These calculated values have been blurred a little, so none is exact

Within approximate HSE06 hybrid DFT, a Mg–F defect pair (MgAl–FO) in theta-aluminium oxide is found to have a binding energy of the complex for (F_O-Mg_Al)′′ from F_O′ + Mg_Al′ (positive means attraction) of 0.52 eV.
Within approximate HSE06 hybrid DFT, an Y–F defect pair (YHf–FO) in baddeleyite-type hafnium dioxide is found to have a binding energy of the complex for (F_O-Y_Hf)• from F_O• + Y_Hf× (positive means attraction) of -0.12 eV.
F on C's site next to vanadium (V, which isn't a vacancy) on Si's site in 4H-SiC (space group P63mc) was studied in approximate HSE06 hybrid DFT, where its binding energy of the complex for (F_C-vanadium_Si)••• from F_C••• + vanadium_Si× (positive means attraction) equals 0.7 eV.
Be on Al's site next to Ge on Al's site in wurtzite AlN (space group P63mc) was studied in approximate HSE06 hybrid DFT, where its binding energy of the complex for neutral defects (positive means attraction) equals 5.22 eV.